Surrogate-model predictions for materials that may not exist.

At the ML-HSE level, Bi$_{6}$Br$_{7}$NbO$_{8}$ (space group P2$_{1}$/m) shows a predicted VBM–CBM gap of 2.6 eV.
At the ML-HSE level, CaGe$_{2}$NbO$_{7}$ (space group C2) shows a predicted VBM–CBM gap of 2.1 eV.
At the ML-G0W0 with spin-orbit coupling level, NaPZn (space group P6$_{3}$/mmc) shows a predicted VBM–CBM gap of 2.0 eV.
According to ML-HSE, Sb$_{4}$Te$_{3}$ (space group R$\bar{3}$m) has a predicted VBM–CBM gap of 0.0 eV.
At the ML-HSE level, AcBi$_{2}$Hg (space group P4/nmm) shows a predicted VBM–CBM gap of 0.0 eV.
At the ML-HSE level, AgF$_{6}$InRb$_{2}$ (space group Fm$\bar{3}$m) shows a predicted VBM–CBM gap of 3.7 eV.
At the ML-HSE level, O$_{4}$Ra$_{4}$S$_{3}$SeZn$_{4}$ (space group R$\bar{3}$m) shows a predicted VBM–CBM gap of 2.7 eV.
At the ML model of an optimally tuned hybrid level, F$_{11}$Fe$_{3}$ (space group P2$_{1}$/c) shows a predicted VBM–CBM gap of 3.5 eV.
At the ML-HSE level, K$_{4}$O$_{4}$Zr (space group P$\bar{1}$) shows a predicted VBM–CBM gap of 4.4 eV.
According to ML-HSE, GeNiSe$_{3}$ (space group Pnma) has a predicted VBM–CBM gap of 1.3 eV.
At the ML-HSE level, Ga$_{3}$Te$_{2}$ (space group P6$_{3}$/mmc) shows a predicted VBM–CBM gap of 0.0 eV.
At the ML-HSE level, Hf$_{6}$InMoN$_{5}$ (space group C2/m) shows a predicted VBM–CBM gap of 0.0 eV.
According to ML-HSE, Na$_{2}$Se$_{5}$Sn$_{2}$ (space group Cmcm) has a predicted VBM–CBM gap of 1.6 eV.
At the ML-HSE level, WFe15Si8Te8 (space group C2) shows a predicted VBM–CBM gap of 0.0 eV.
At the ML-HSEsol level, Cu$_{2}$MgSe$_{4}$Ti (space group Pmn2$_{1}$) shows a predicted VBM–CBM gap of 1.7 eV.
At the ML-HSE level, BiC2O4 (space group P-1) shows a predicted VBM–CBM gap of 3.4 eV.
At the ML-HSE level, SSc$_{4}$Se$_{3}$ (space group Cmmm) shows a predicted VBM–CBM gap of 0.0 eV.
According to ML-HSE, Pb26BeS27 (space group R3m) has a predicted VBM–CBM gap of 1.0 eV.
At the ML-HSE level, yttrium oxide iodide (YOI) (space group P4/nmm) shows a predicted VBM–CBM gap of 4.4 eV.
At the ML-HSE level, BaGaSn (space group P63/mmc) shows a predicted VBM–CBM gap of 0.0 eV.
According to ML-HSE, Al$_{3}$NbTi$_{6}$ (space group P2$_{1}$/m) has a predicted VBM–CBM gap of 0.0 eV.
According to ML-evGW0, GeHN$_{3}$Sn (space group C2/c) has a predicted VBM–CBM gap of 3.3 eV.
At the ML-HSE level, CaLa$_{2}$Se$_{4}$ (space group I$\bar{4}$2d) shows a predicted VBM–CBM gap of 2.6 eV.
According to ML-HSE, Ca$_{4}$I$_{4}$Pt (space group C2/m) has a predicted VBM–CBM gap of 0.4 eV.
According to ML-HSE, Ba$_{4}$Mn$_{3}$O$_{10}$ (space group Cmce) has a predicted VBM–CBM gap of 3.8 eV.
At the ML-HSE level, Ca2Hg2Se3ICl (space group P-1) shows a predicted VBM–CBM gap of 2.6 eV.
According to ML-HSE, Lu2Hg(TeO3)2 (space group P-1) has a predicted VBM–CBM gap of 2.7 eV.
According to ML-HSE, Hf$_{2}$O$_{17}$WZr$_{5}$ (space group P2$_{1}$2$_{1}$2$_{1}$) has a predicted VBM–CBM gap of 4.6 eV.
At the ML-HSE level, Ge$_{2}$Sc$_{2}$Sr (space group Pnma) shows a predicted VBM–CBM gap of 0.1 eV.
At the ML-HSE level, In$_{3}$Na$_{4}$O$_{8}$Sc (space group R$\bar{3}$m) shows a predicted VBM–CBM gap of 4.1 eV.
At the ML-HSE level, Y4CuTe3 (space group Cmmm) shows a predicted VBM–CBM gap of 0.0 eV.
According to ML-HSE, GeMg$_{13}$O$_{12}$ (space group R$\bar{3}$m) has a predicted VBM–CBM gap of 0.0 eV.